Neural-network predictions for possibly hypothetical materials (not simulated directly):

ML-HSE06 + SOC run on junction between CdxMg1−xS (x = 0.75) and In0.3125Al0.6875As0.9375P0.0625, strained to MgSe (110) (remark: this method failed a lab check) finished: electron barrier from the first layer into the second = 0.61 eV
ML-HSE06 + SOC run on junction between InSb and Cd0.0625Mg0.9375S0.4375Se0.5625, strained to In0.3125Al0.6875Sb (110) (remark: this method failed a lab check) finished: electron barrier from the first layer into the second = 0.18 eV
ML-HSE06 + SOC run on junction between InxGa1−xAs (x = 0.1875) and GaAs1−xSbx (x = 0.25), strained to GaAs0.75P0.25 (110) (remark: this method failed a lab check) finished: electron barrier from the first layer into the second = 0.15 eV
ML-HSE06 + SOC run on GaSb/ZnS0.6875Te0.3125 on GaAs(110) (remark: this method failed a lab check) finished: electron barrier from the first layer into the second = 0.23 eV
ML-HSE06 + SOC run on junction between Si1−xGex (x = 0.9375) and Ge1−xSnx (x = 0.0625), strained to Al0.8125Ga0.1875P (001) (remark: this method failed a lab check) finished: electron barrier from the first layer into the second = -0.17 eV
ML-HSE06 + SOC run on junction between AlxGa1−xN (x = 0.4375) and MgxZn1−xO (x = 0.375), strained to GaN (0001) (remark: this method failed a lab check) finished: electron barrier from the first layer into the second = -0.38 eV
ML-HSE06 + SOC run on Al0.125Ga0.875As0.375Sb0.625/Al0.125Ga0.875As0.5Sb0.5 on GaAs(001) (remark: this method failed a lab check) finished: electron barrier from the first layer into the second = 0.02 eV
ML-HSE06 + SOC run on Hg0.25Zn0.75S0.6875Se0.1875Te0.125/GaAs0.875Sb0.125 on Si0.5Ge0.5(001) (remark: this method failed a lab check) finished: electron barrier from the first layer into the second = 0.32 eV
ML-HSE06 + SOC run on junction between InxAl1−xAs (x = 0.375) and In0.1875Al0.75Ga0.0625As, strained to InP (001) (remark: this method failed a lab check) finished: electron barrier from the first layer into the second = 0.09 eV
ML-HSE06 + SOC run on InAs0.5P0.3125Sb0.1875/InAs0.6875P0.3125 on InAs(001) (remark: this method failed a lab check) finished: electron barrier from the first layer into the second = -0.02 eV
ML-HSE06 + SOC run on junction between Al0.375Ga0.625As0.5625Sb0.4375 and Hg0.25Cd0.25Mg0.5S0.4375Se0.5625, strained to InP (001) (remark: this method failed a lab check) finished: electron barrier from the first layer into the second = -0.67 eV
ML-HSE06 + SOC run on junction between In0.1875Al0.8125As0.875Sb0.125 and InxAl1−xAs (x = 0.25), strained to Al0.25Ga0.75P (001) (remark: this method failed a lab check) finished: electron barrier from the first layer into the second = 0.06 eV
ML-HSE06 + SOC run on In0.3125Ga0.6875As0.125Sb0.875/In0.875Al0.125As on InAs(001) (remark: this method failed a lab check) finished: electron barrier from the first layer into the second = -0.50 eV
ML-HSE06 + SOC run on junction between InxAl1−xAs (x = 0.6875) and AlAs, strained to In0.48Ga0.52As (001) (remark: this method failed a lab check) finished: electron barrier from the first layer into the second = 0.35 eV
ML-HSE06 + SOC run on junction between Ge and In0.6875Ga0.3125As0.5625Sb0.4375, strained to InAs (001) (remark: this method failed a lab check) finished: electron barrier from the first layer into the second = 0.17 eV
ML-HSE06 + SOC run on junction between InxGa1−xAs (x = 0.25) and In0.1875Al0.8125As0.0625P0.9375, strained to GaAs (001) (remark: this method failed a lab check) finished: electron barrier from the first layer into the second = 0.13 eV